- La(SH)2Br in P-1, No. 2: ML-r2SCAN meta-GGA (remark: without LO-TO splitting) maximum zone-center phonon frequency (no LO-TO splitting) 2921 cm^-1
- C7H3Br2NO in P-1, No. 2, vacancy on the oxygen sublattice: ML-DD-RSH-CAM (remark: further charges may be stable) charge-state transition level (+/0) referenced to the VBM 1.02 eV
- crystalline Zr3HfN4 in contact with a-Al2O3: ML-r2SCAN meta-GGA (remark: a learned potential made the glass) unrelaxed Wad 1.28 J m⁻²
- NiFe2Te2(1 0 1) in Ibam, No. 72: ML-r²SCAN+rVV10 surface energy per unit area 0.57 J m⁻²
- CsSH in P21/m, No. 11: ML-r2SCAN meta-GGA E_form -0.92 eV/atom
- LiGaTiGeO6 in Cm, No. 8: ML-r2SCAN meta-GGA (remark: without LO-TO splitting) maximum zone-center phonon frequency (no LO-TO splitting) 799 cm^-1
- Os3Ir in contact with a-HfO2: ML-r2SCAN meta-GGA (remark: a learned potential made the glass) unrelaxed Wad 2.17 J m⁻²
- CaLaPd2As2 in P-3m1, No. 164: ML-r2SCAN meta-GGA K0 85 GPa
- Bi2CuInO6 in P2/c, No. 13: ML-r²SCANh E_form -1.18 eV/atom
- ZrHf2O6(1 3 1) in C2/m, No. 12: ML-r2SCAN meta-GGA surface energy per unit area 1.10 J m⁻²
- interface between Nb and GaP(110): ML-r2SCAN meta-GGA γ_int -0.28 J m⁻²
- KMnScTe3 in Cmcm, Mn on Sc's site: ML-HSE06 hybrid DFT (remark: further charges may be stable) charge-state transition level (0/-) referenced to the VBM 0.25 eV
- ML MoSSe (Se side down) on an As(0001) electrode: ML-r²SCAN+rVV10 with HSE06 band edges (remark: this method failed a lab check) n-SBH 0.66 eV
- MgRuO4 in Pnc2: ML-r2SCAN meta-GGA (remark: without LO-TO splitting) maximum zone-center phonon frequency (no LO-TO splitting) 764 cm^-1
- Na3UV2S6 in C2/m, No. 12: ML-r2SCAN meta-GGA K0 54 GPa
- Hf5Ru3 in Pbcm, No. 57: ML-r2SCAN meta-GGA E_form -0.59 eV/atom
- cubic NbN(100)/tetragonal Ga2AsP(100) [zincblende (110)] contact, fit 4: ML-r²SCAN+rVV10 with HSE06 band edges (remark: this method failed a lab check) n-SBH 1.30 eV
- SrCd2O3 in Pmmn, (100) surface: ML-r2SCAN meta-GGA valence band maximum below the vacuum level 4.62 eV
- RaLi4Al2FeH14(1 0 0) in P4/mnc, No. 128: ML-r2SCAN meta-GGA valence band maximum below the vacuum level 4.21 eV
- Cr(110) on BaF2(110) (fluorite structure): ML-r²SCAN+rVV10 with HSE06 band edges n-SBH 2.62 eV
- monoclinic ZrSe3(001)/SiO2(001) [P41212] heterojunction: ML-r²SCAN+rVV10 with HSE06 band edges valence band discontinuity ΔEv (positive if higher in the film) 3.10 eV
- P-62m NaO(10-10) on Cmc21 SrBi2Ta2O9(110): ML-r²SCAN+rVV10 with HSE06 band edges valence band discontinuity ΔEv (positive if higher in the film) 0.93 eV
- Mg3SnO in Pm-3m, No. 221, migration of the magnesium vacancy, ion charge: 2, path: the easiest: ML-r²SCAN on a learned potential's paths activation barrier for hopping 0.59 eV
- YZrCu3(0 1 0) in Cmcm, No. 63: ML-r2SCAN meta-GGA surface energy per unit area 1.38 J m⁻²